formula	symmetry	functional	bulk modulus [GPa]
triclinic O29Sc6Si10	P-1	ML-r2SCAN meta-GGA	130
monoclinic MoO6PdSr2	C2/m	ML-r²SCAN+U	127
tetragonal CaNi3RuSi4Sr	P4/nmm	ML-DFT (PBEsol)	90
triclinic As2GaS5Tl	P1	ML-r2SCAN meta-GGA	17.6
Ti6CSb	R-3	ML-r2SCAN meta-GGA	130
monoclinic Ba6C2SeTe3	C2/m	ML-r2SCAN meta-GGA	31.6
rhombohedral Ir3O14SbY4	R-3m	ML-r2SCAN meta-GGA	206
orthorhombic C2La2Tc	Pnma	ML-r2SCAN meta-GGA	93
rhombohedral C4Ca5Nb2O6Zr3	R-3m	ML-r2SCAN meta-GGA	172
monoclinic As2CdO12P2Sr	C2/c	ML-r2SCAN meta-GGA	93
tetragonal Al2GaGeIr4Na	P4/nmm	ML-r²SCAN+rVV10	93
monoclinic HfMoN4Na2	Pc	ML-r2SCAN meta-GGA	85
rhombohedral AlBa	R-3m	ML-r²SCAN+rVV10	16.8
rhombohedral Ga2HgSe4	R3	ML-r²SCAN+rVV10	37.5
monoclinic GaMnV3	C2/m	ML-r2SCAN meta-GGA	113
Rb7Nb3O15	P1	ML-r2SCAN meta-GGA	28.2
hexagonal Al2Ba2Ge2Te	P63mc	ML-r2SCAN meta-GGA	43.6
orthorhombic FeIrNb	Imma	ML-DFT (PBEsol)	264
Li2NbSbO6	R3	ML-r2SCAN meta-GGA	129
tetragonal PSeY2	P4/mmm	ML-r²SCAN+rVV10	90
rhombohedral Co2HfO6Zn	R3	ML-r²SCAN+U	214
Ta2V5Pd	I4/mmm	ML-r2SCAN meta-GGA	196
orthorhombic Al4NiPtZn2	Amm2	ML-r2SCAN meta-GGA	128
Cu3TlBi8	R-3	ML-r²SCAN+rVV10	51.5
monoclinic Bi7FeS48Sb24	Cm	ML-r²SCAN+rVV10	27.5
Pu3Hf6Si2P4C2	P-3m1	ML-r2SCAN meta-GGA	130
monoclinic FeMn6Ru5	C2/m	ML-r2SCAN meta-GGA	176
tetragonal Ag5Ca2Mg	I4/mmm	ML-r2SCAN meta-GGA	56
monoclinic Ca2PdSb	P21/m	ML-r²SCAN+rVV10	50.7
orthorhombic Co2Ge2Ir3La2Sr3Zn3	Pnma	ML-r2SCAN meta-GGA	70
monoclinic CrMn4Sb6Sc6	Pm	ML-r2SCAN meta-GGA	71
Y2Cr2Mo3	C2/m	ML-r2SCAN meta-GGA	104